Predictions of a model fitted to DFT for materials that may not exist (not simulated directly).

We ran ML-r²SCAN on VCrTeO$_6$ (space group P$\bar{3}$m1) and found that its estimated direct band gap is 0.84 eV.

When Ca$_2$PdTiO$_6$ (space group P1) is calculated with ML-r²SCAN, the estimated direct band gap is 1.13 eV.

We ran ML-HSE06 on CaPbS$_3$ (space group R$\bar{3}$) and found that its estimated direct band gap is 1.83 eV.

When tellurium tetrabromide (space group C2/c) is calculated with ML-HSE06, the estimated direct band gap is 2.90 eV.

When RbSrBiBr$_6$ (space group P$\bar{3}$1c) is calculated with ML-r2SCAN+rVV10, the estimated direct band gap is 4.11 eV.

We ran ML-HSE06 on MnV$_2$Co$_2$O$_8$ (space group P6$_3$mc) and found that its estimated direct band gap is 2.69 eV.

When AgLaNi$_2$F$_8$ (space group I422) is calculated with ML-r2SCAN+U, the estimated direct band gap is 3.49 eV.

We ran ML-r2SCAN+rVV10 on GeBi$_2$Se$_4$ (space group R$\bar{3}$m) and found that its estimated direct band gap is 0.66 eV.

We ran ML-HSE06 on Rb2In4O7 (space group P-31m) and found that its estimated direct band gap is 3.16 eV.

When Zr$_3$In$_3$Ag$_5$S$_{16}$ (space group P2$_1$) is calculated with ML-r2SCAN+rVV10, the estimated direct band gap is 0.60 eV.

When K$_6$Mg$_3$Se$_2$S$_4$O$_{18}$ (space group C2/c) is calculated with ML-HSE06, the estimated direct band gap is 5.60 eV.

We ran ML-HSE06 on W7Ge2O12 (space group P3m1) and found that its estimated direct band gap is 1.48 eV.

We ran ML-r²SCAN on Li$_2$InGaSeTe$_3$ (space group P1) and found that its estimated direct band gap is 2.06 eV.

We ran ML-HSE06 on BaYZn$_3$AlO$_7$ (space group P6$_3$mc) and found that its estimated direct band gap is 4.29 eV.

When Rb2NaLiO2 (space group Ibam) is calculated with ML-HSE06, the estimated direct band gap is 4.11 eV.

When KGdOF2 (space group Pnma) is calculated with ML-HSE06, the estimated direct band gap is 5.86 eV.

When Ba$_4$Ra$_6$As$_2$Rh$_3$I$_5$ (space group Cm) is calculated with ML-HSE06, the estimated direct band gap is 1.52 eV.

When Mg$_2$Fe$_3$BiO$_8$ (space group R$\bar{3}$m) is calculated with ML-r2SCAN+U, the estimated direct band gap is 1.75 eV.

We ran ML-r2SCAN+rVV10 on ScFeS3 (space group Cmc21) and found that its estimated direct band gap is 0.96 eV.

We ran ML-HSE06 on NiRh2Te2O10 (space group P-1) and found that its estimated direct band gap is 2.11 eV.

We ran ML-r²SCAN on Mg$_2$PbTiO$_6$ (space group Pm) and found that its estimated direct band gap is 2.30 eV.

We ran ML-r2SCAN+rVV10 on CH$_6$Br$_3$MnP (space group P1) and found that its estimated direct band gap is 3.27 eV.

We ran ML-HSE06 on Ba$_{13}$H$_{17}$NO$_4$S (space group P2$_1$) and found that its estimated direct band gap is 3.32 eV.

We ran ML-HSE06 on Cd2SiS4 (space group C2) and found that its estimated direct band gap is 3.40 eV.